Machine-learning estimates, not calculations

formula & functional & remark & work of separation [J/m^2] \\
\hline
R-3m NaLuS2(10-14) on F-43m ZnS(110) & estimated r2SCAN+rVV10 & - & 0.7 \\
film of C2/m Ni$_3$Sn$_4$(20$\bar{1}$) on P$\bar{3}$m1 La$_2$O$_2$S(0001) & estimated r2SCAN+rVV10 & this method failed a lab check: work of separation & 0.8 \\
film of Pm$\bar{3}$m NdB$_6$(111) on Fd$\bar{3}$m Ti$_2$C(111) & estimated r2SCAN+rVV10 & - & 3.9 \\
film of C2/m TaTe$_2$(20$\bar{1}$) on P$\bar{3}$m1 CaZn$_2$As$_2$(0001) & estimated r2SCAN+rVV10 & this method failed a lab check: work of separation & 0.4 \\
Pm-3m YAg(110) on Fd-3m YPt2(110) & estimated r2SCAN+rVV10 & - & 3 \\
Ag(111)/NbSi$_2$(0001) stack & estimated r2SCAN+rVV10 & this method has passed no lab check, and failed one on pairs that react & 2.3 \\
film of I4/mcm V$_5$Si$_3$(101) on I4/mmm HfH$_2$(101) & estimated r2SCAN+rVV10 & - & 3.2 \\
Fd-3m HfW2(100) on Fd-3m Si(100) & estimated r2SCAN+rVV10 & this method failed a lab check: work of separation & 4.5 \\
film of I4/m Ti$_4$O$_5$(001) on I4/mcm V$_5$Si$_3$(100) & estimated r2SCAN+rVV10 & - & 3.3 \\
P3121 IrGe4(10-11) on Fm-3m YH2(111) & estimated r2SCAN+rVV10 & - & 1.9 \\
film of I4/mmm In(101) on P4/mbm Ta$_3$B$_2$(100) & estimated r2SCAN+rVV10 & - & 2.7 \\
film of I4/mmm MoSi$_2$(110) on Pmmn Cu$_3$Al(100) & estimated r2SCAN+rVV10 & - & 3.5 \\
film of Pnnm CuSe$_2$(010) on Pmmn CuTe(001) & estimated r2SCAN+rVV10 & - & 0.3 \\
film of Fm$\bar{3}$m TiN(100) on Fdd2 Ba$_3$P$_4$(100) & estimated r2SCAN+rVV10 & this method failed a lab check: work of separation & 0.7 \\
P-4m2 Si3Ge(112) [diamond structure (110)] on Pnma Bi2S3(100) & estimated r2SCAN+rVV10 & - & 1.2 \\
film of Pm$\bar{3}$m Sc$_3$InN(100) on I4/mmm VNi$_3$(101) & estimated r2SCAN+rVV10 & - & 4.1 \\
film of Fd$\bar{3}$m NdMg$_2$(100) on P3$_1$21 BaZnO$_2$(01$\bar{1}$2) & estimated r2SCAN+rVV10 & this method failed a lab check: work of separation & 1.8 \\
film of Pm$\bar{3}$m ErMg(110) on Fm$\bar{3}$m MnO(100) & estimated r2SCAN+rVV10 & this method failed a lab check: work of separation & 1.9 \\
Ce(111)/ε-TaN-structured TaN(11$\bar{2}$0) stack & estimated r2SCAN+rVV10 & this method has passed no lab check, and failed one on pairs that react & 3.2 \\
film of P6$_3$mc ZnO(11$\bar{2}$0) on Pbcm CaNb$_2$O$_4$(010) & estimated r2SCAN+rVV10 & - & 1.8 \\
film of Fm$\bar{3}$m DyH$_2$(111) on I4$_1$/amd Sn(110) & estimated r2SCAN+rVV10 & - & 1.3 \\
film of P6$_3$/mmc Cd(0001) on P$\bar{3}$m1 Ac$_2$O$_3$(0001) & estimated r2SCAN+rVV10 & this method failed a lab check: work of separation & 0.7 \\
F-43m ZnSe(110) on Fm-3m RbCl(110) & estimated r2SCAN+rVV10 & - & 0.3 \\
film of R$\bar{3}$c NdAlO$_3$(11$\bar{2}$0) on P2$_1$/c Sr$_2$B$_2$O$_5$(101) & estimated r2SCAN+rVV10 & - & 1 \\
film of Fm$\bar{3}$m PaAs(100) on P6$_3$/mmc SrIn$_2$P$_2$(0001) & estimated r2SCAN+rVV10 & this method failed a lab check: work of separation & 1.5 \\
Sc(0001)/LiAlO$_2$(100) stack & estimated r2SCAN+rVV10 & this method failed a lab check: a work of adhesion's change between two substrates & 1 \\
film of Fm$\bar{3}$m PaAs(100) on Cmc2$_1$ MoP$_2$(010) & estimated r2SCAN+rVV10 & - & 1.6 \\
film of Pnma PdGe(011) on Pm$\bar{3}$m LaZn(100) & estimated r2SCAN+rVV10 & - & 2.8 \\
Pb(001)/VB(101) stack & estimated r2SCAN+rVV10 & this method has passed no lab check, and failed one on pairs that react & 1.7 \\
Im-3m Cr(110) on P-3m1 CaZn2P2(10-11) & estimated r2SCAN+rVV10 & this method failed a lab check: work of separation & 2.2 \\
film of R$\bar{3}$m PtTe(0001) on P$\bar{6}$m2 WN(0001) & estimated r2SCAN+rVV10 & - & 2.3 \\
P63/mmc Hf(10-11) on Im-3m Mo(110) & estimated r2SCAN+rVV10 & - & 4.9 \\